- non-crystalline calcium-zirconium-molybdenum (75 at.% Ca, 17 at.% Zr and 8 at.% Mo): ML-r²SCAN (remark: a learned potential made the glass) gravimetric density 2.3 g/cc